So the ML-estimated highest zone-center phonon frequency of CsBr·2H2O is 87 THz.
So the ML-estimated highest zone-center phonon frequency of Si0.6C0.4 is 25 THz.
So the ML-estimated highest zone-center phonon frequency of Zn(OLi)2 is 18 THz.
So the ML-estimated highest zone-center phonon frequency of Al2CuSe4 is 13 THz.
So the ML-estimated highest zone-center phonon frequency of CeTlAsO is 12 THz.
So the ML-estimated highest zone-center phonon frequency of Ca0.91Fe0.09O is 14 THz.
So the ML-estimated highest zone-center phonon frequency of As7.6Y0.4S8.1 is 12 THz.